Note: every value here is a machine-learned estimate of the named method's result; none was calculated or measured. Some random noise has been added.

For a system consisting of the (Cu_{Zr}–Zn_{Zr}) defect complex in baddeleyite (zirconium oxide), the ML-predicted hybrid DFT (HSE06) complex binding energy for neutral pair from neutral constituents (positive = bound) is -0.1 eV.
Note that the ML-predicted hybrid DFT (HSE06) interstitial trapping energy (energy before capture minus energy after, neutral charge states throughout) for a vacancy whose nearest neighbours include one In in diamond-cubic Ge with an extra cobalt atom between lattice sites attached is 2.55 eV.
The predicted neutral complex binding energy for titanium substituting for W next to the V_W defect in 1L-WSe₂, using ML-predicted hybrid DFT (HSE06), is about 0.7 eV.
If ML-predicted DFT (r2SCAN) is used for RuAl(110) bonded to ζ-Fe2N-structured W₂C(111) with sulfur impurities at 1.3e15 cm⁻² in between (remark: not checked against measurements), the resulting separation energy per unit area (after relaxation, impurity kept on the side that minimizes the energy) is 2.2 J/m^2.
With ML-predicted hybrid DFT (HSE06), the binding energy (positive if they attract) (between neutral defects) for the (V_Ge–Co_Ge) defect complex in zinc-blende SiGe (chemically ordered alloy) is 0.2 eV.
ML-predicted r²SCAN+rVV10 predicts the separation energy per unit area (after relaxation, impurity kept on the side that minimizes the energy) for the Cu(001)/CrB-structured TaB(111) interface after the addition of 1/2 ML of oxygen (remark: this method has passed no lab check, and failed one on pairs that react) to be 1.4 J/m^2.
Note on a pair made of lanthanum replacing silicon and the platinum interstitial in zinc-blende SiGe (ordered alloy phase): binding energy Eb (neutral defects, energy cost of separating the pair) with ML-predicted hybrid DFT (HSE06) is 2.0 eV.
The predicted relaxed separation work for Ir(111) bonded to spinel-structured ZnGa₂O₄(001) with manganese impurities at 1.2e15 cm⁻² in between (remark: this method failed a lab check: a work of adhesion's change between two substrates), using ML-predicted r²SCAN+rVV10, is 2.9 J/m^2.
For a system consisting of Co2Si-structured Ni₂Si(210) covered first with chromium impurities at 6.4e14 cm⁻² and then with Fe(110) (remark: this method has passed no lab check, and failed one on pairs that react), the ML-predicted r²SCAN+rVV10 film-substrate work of separation (including relaxation, with the impurity remaining on the surface where it is more stable) is about 4.1 J/m^2.
The interstitial-to-cluster binding energy that ML-predicted hybrid DFT (HSE06) assigns to a single nitrogen interstitial bound to the vacancy-centred Sb4V cluster in diamond cubic Si (Fd-3m) (remark: all defects neutral) is 0.8 eV.
If ML-predicted r²SCAN+rVV10 is used for the RuAl(110)/ζ-Fe2N-structured Mo₂C(111) boundary decorated with a sheet density of 1.2e15 oxygen atoms per cm² (remark: this method has passed no lab check, and failed one on pairs that react), the resulting impurity-modified work of separation is 2.5 J/m^2.
When the complex formed by selenium at the arsenic position and interstitial sulfur in gallium arsenide (GaAs) is treated with ML-predicted hybrid DFT (HSE06), the binding energy E_b for neutral pair from neutral constituents (isolated defects minus complex) is about 0.9 eV.
The ML-predicted hybrid DFT (HSE06) functional places the neutral-interstitial binding energy for the complex formed when an interstitial hafnium atom joins a complex of one vacancy and three In on adjoining lattice sites in α-germanium at 1.7 eV.
